Neural-network predictions for possibly hypothetical materials (not first-principles results):

an ML model of a learned potential run on amorphous Ge31Si13Se56 finished: ρ_mass = 4.10 g/cc
ML-r²SCAN+rVV10 run on amorphous Nb79Si21 oxide (remark: a learned potential made the glass) finished: mass density ρm = 3.72 g/cc
ML-r²SCAN+rVV10 run on Al–Hf–O–N glass (30.1 at.% Al, 9.5 at.% Hf, 52.5 at.% O and 7.8 at.% N) (remark: a learned potential made the glass) finished: E-modulus = 164 GPa
ML-DFT (r2SCAN) run on MoCo on amorphous ZrO2 (remark: a learned potential made the glass) finished: work of separation W_sep without relaxation = 2.80 J/m^2